Learned estimates of DFT results

ML-r2SCAN+rVV10 run on Au(111)–TiSi(210) (FeB type) interface (remark: this method failed a lab check) finished: equilibrium contact angle = 12 deg
ML-r2SCAN+rVV10 run on AgMg(110)–Al2O3(0001) (corundum structure) interface (remark: this method failed a lab check) finished: equilibrium contact angle = 75 deg
ML-r2SCAN+rVV10 run on Re(0001)–CaO(001) (rock salt type) interface (remark: this method failed a lab check) finished: equilibrium contact angle = 133 deg
ML-r2SCAN+rVV10 run on Sb(0001) on MgGa2O4(001) (spinel structure) (remark: this method failed a lab check) finished: equilibrium contact angle = 84 deg
ML-r2SCAN+rVV10 run on Na(110)–ZnGa2O4(001) (spinel type) interface (remark: this method failed a lab check) finished: equilibrium contact angle = 0 deg
ML-r2SCAN+rVV10 run on Tl(0001)–OsO2(110) (rutile type) interface (remark: this method failed a lab check) finished: equilibrium contact angle = 1 deg
ML-r2SCAN+rVV10 run on Pd(001)–Ta-terminated TaN(10−11) (tungsten carbide structure) interface (remark: this method failed a lab check) finished: equilibrium contact angle = 0 deg
ML-r2SCAN+rVV10 run on Pt(001)–Li2SiO3(100) (lithium metasilicate type) interface (remark: this method failed a lab check) finished: equilibrium contact angle = 135 deg
ML-r2SCAN+rVV10 run on Au(001)–Mo-terminated Mo3Si(110) (A15 type) interface (remark: this method failed a lab check) finished: equilibrium contact angle = 0 deg
ML-r2SCAN+rVV10 run on Pb(001)–TaB(101) (CrB type) interface (remark: this method failed a lab check) finished: equilibrium contact angle = 0 deg
ML-r2SCAN+rVV10 run on Sb(0001) on Si-ended Mo5Si3(110) (W5Si3 structure) (remark: this method failed a lab check) finished: equilibrium contact angle = 1 deg
ML-r2SCAN+rVV10 run on CuPd(110) on B-ended ZrB2(0001) (aluminium diboride structure) (remark: this method failed a lab check) finished: equilibrium contact angle = 0 deg
ML-r2SCAN+rVV10 run on Pt(111)–Ta-terminated TaB2(0001) (aluminium diboride type) interface (remark: this method failed a lab check) finished: equilibrium contact angle = 0 deg
ML-r2SCAN+rVV10 run on Mg(0001) on MgCO3(10−14) (calcite structure) (remark: this method failed a lab check) finished: equilibrium contact angle = 115 deg
ML-r2SCAN+rVV10 run on Al3Sc(111) on SnO2(101) (rutile structure) (remark: this method failed a lab check) finished: equilibrium contact angle = 24 deg
ML-r2SCAN+rVV10 run on CuAu(101)–YVO4(110) (zircon type) interface (remark: this method failed a lab check) finished: equilibrium contact angle = 124 deg
ML-r2SCAN+rVV10 run on Fe(110)–TaN-terminated Ta2N(10−11) (ε-Fe2N type) interface (remark: this method failed a lab check) finished: equilibrium contact angle = 78 deg
ML-r2SCAN+rVV10 run on Mg(0001)–CuAlO2(01−12) (delafossite type) interface (remark: this method failed a lab check) finished: equilibrium contact angle = 58 deg
ML-r2SCAN+rVV10 run on Al(111)–CaO(001) (rock salt type) interface (remark: this method failed a lab check) finished: equilibrium contact angle = 101 deg
ML-r2SCAN+rVV10 run on Mg(0001)–Sr-terminated SrZrO3(101) (orthorhombic perovskite type) interface (remark: this method failed a lab check) finished: equilibrium contact angle = 79 deg
ML-r2SCAN+rVV10 run on TiAl(101) on C-ended Ti3AlC(111) (antiperovskite structure) (remark: this method failed a lab check) finished: equilibrium contact angle = 0 deg
ML-r2SCAN+rVV10 run on Ag(001)–Ti-terminated Ti2AlC(0001) (211 MAX type) interface (remark: this method failed a lab check) finished: equilibrium contact angle = 0 deg
ML-r2SCAN+rVV10 run on CuAu(101)–LaPO4(010) (monazite type) interface (remark: this method failed a lab check) finished: equilibrium contact angle = 126 deg
ML-r2SCAN+rVV10 run on Pb(001)–ThO2(111) (fluorite type) interface (remark: this method failed a lab check) finished: equilibrium contact angle = 95 deg